Estimates for ideal, clean interfaces

{"formula": "P42/mnm TaO2(100) on I4/mmm MoSi2(001)", "xc": "surrogate r2SCAN+rVV10", "work of separation [J/m²]": 1.5}
{"formula": "Pd(001) on LaB6(111) (calcium hexaboride structure)", "xc": "surrogate r2SCAN+rVV10", "remark": "this method has passed no lab check, and failed one on pairs that react", "work of separation [J/m²]": 2.9}
{"formula": "Au(110) [Fm-3m]/BaTiO3(210) [P4mm]", "xc": "surrogate r2SCAN+rVV10", "remark": "this method failed a lab check: work of separation", "work of separation [J/m²]": 1.1}
{"formula": "Fm-3m PrH2(111) on Cmcm LaRh(010)", "xc": "surrogate r2SCAN+rVV10", "work of separation [J/m²]": 1.1}
{"formula": "TiB(210) [Pnma]/Au(100) [Fm-3m]", "xc": "surrogate r2SCAN+rVV10", "work of separation [J/m²]": 3.1}
{"formula": "Mg3NF3(100) [Pm-3m]/BaZnO2(01-12) [P3121]", "xc": "surrogate r2SCAN+rVV10", "work of separation [J/m²]": 1.2}
{"formula": "YSi(001) [Cmcm]/Ti(10-10) [P63/mmc]", "xc": "surrogate r2SCAN+rVV10", "work of separation [J/m²]": 3}
{"formula": "W(110) [Pm-3n]/ThNi2(10-11) [P6/mmm]", "xc": "surrogate r2SCAN+rVV10", "work of separation [J/m²]": 4.3}
{"formula": "P41212 Ti5Si4(001) on P21/c Pt5Se4(001)", "xc": "surrogate r2SCAN+rVV10", "work of separation [J/m²]": 2.6}
{"formula": "TaS3(10-2) [P21/m]/TaAs(001) [I41md]", "xc": "surrogate r2SCAN+rVV10", "work of separation [J/m²]": 2.6}
{"formula": "Ru5Si3(010) [Pbam]/LaSF(001) [P4/nmm]", "xc": "surrogate r2SCAN+rVV10", "remark": "this method failed a lab check: work of separation", "work of separation [J/m²]": 1.7}
{"formula": "LuRh2(100) [Fd-3m]/Mo(100) [Im-3m]", "xc": "surrogate r2SCAN+rVV10", "work of separation [J/m²]": 4.8}
{"formula": "interface between Zn(0001) and HfGeO4(001)", "xc": "surrogate r2SCAN+rVV10", "remark": "this method failed a lab check: a work of adhesion's change between two substrates", "work of separation [J/m²]": 0.4}
{"formula": "YB12(110) [Fm-3m]/V(110) [Im-3m]", "xc": "surrogate r2SCAN+rVV10", "work of separation [J/m²]": 6}
{"formula": "SrV2O6(100) [Pnma]/MoTe2(0001) [P63/mmc]", "xc": "surrogate r2SCAN+rVV10", "work of separation [J/m²]": 0.2}
{"formula": "Bi3Se4(0001) [R-3m]/Ca2SnO4(010) [Pbam]", "xc": "surrogate r2SCAN+rVV10", "remark": "this method failed a lab check: work of separation", "work of separation [J/m²]": 0.6}
{"formula": "SnO2(100) [P42/mnm]/SiGe(110) [F-43m]", "xc": "surrogate r2SCAN+rVV10", "work of separation [J/m²]": 2.4}
{"formula": "NiSb(0001) [P63/mmc]/W(110) [Im-3m]", "xc": "surrogate r2SCAN+rVV10", "work of separation [J/m²]": 4.3}
{"formula": "NbN(10-10) [P-6m2]/BaMg2Bi2(0001) [P-3m1]", "xc": "surrogate r2SCAN+rVV10", "remark": "this method failed a lab check: work of separation", "work of separation [J/m²]": 1}
{"formula": "SrY2O4(001) [Pnma]/GeAsSe(001) [Pnna]", "xc": "surrogate r2SCAN+rVV10", "work of separation [J/m²]": 0.5}
{"formula": "Ca3PN(110) [Pm-3m]/ScAuSn(110) [F-43m]", "xc": "surrogate r2SCAN+rVV10", "work of separation [J/m²]": 1.5}
{"formula": "CoGe2(201) [Cmce]/TiGa3(112) [I4/mmm]", "xc": "surrogate r2SCAN+rVV10", "work of separation [J/m²]": 2.3}
{"formula": "TiSi(110) [Pnma]/TmOI(001) [P4/nmm]", "xc": "surrogate r2SCAN+rVV10", "remark": "this method failed a lab check: work of separation", "work of separation [J/m²]": 0.4}
{"formula": "I4/mcm Hf2Ge(211) on R-3m Pt2Te3(0001)", "xc": "surrogate r2SCAN+rVV10", "work of separation [J/m²]": 1.4}
{"formula": "interface between Ag(111) and Sc-terminated ScB2(11−21)", "xc": "surrogate r2SCAN+rVV10", "remark": "this method has passed no lab check, and failed one on pairs that react", "work of separation [J/m²]": 1.7}
{"formula": "interface between Ce(001) and α-silicon nitride-type Si3N4(0001)", "xc": "surrogate r2SCAN+rVV10", "remark": "this method failed its lab check", "work of separation [J/m²]": 3}
{"formula": "Sb2Te2Se(0001) [R-3m]/ZrCoBi(110) [F-43m]", "xc": "surrogate r2SCAN+rVV10", "work of separation [J/m²]": 0.9}
{"formula": "P63/mmc Lu(10-11) on C2/c LaNbO4(110)", "xc": "surrogate r2SCAN+rVV10", "remark": "this method failed a lab check: work of separation", "work of separation [J/m²]": 1.8}
{"formula": "FeNi3(110) [Pm-3m]/ErMg(100) [Pm-3m]", "xc": "surrogate r2SCAN+rVV10", "work of separation [J/m²]": 3.6}
{"formula": "P6/mmm BaAg5(0001) on P63/mmc Tc(0001)", "xc": "surrogate r2SCAN+rVV10", "work of separation [J/m²]": 2.6}
{"formula": "K2PdCl6(110) [Fm-3m]/PbTiO3(110) [Pm-3m]", "xc": "surrogate r2SCAN+rVV10", "work of separation [J/m²]": 0.5}
{"formula": "C2/c Li3TaO4(001) on I4/mmm K2HgO2(001)", "xc": "surrogate r2SCAN+rVV10", "work of separation [J/m²]": 0.4}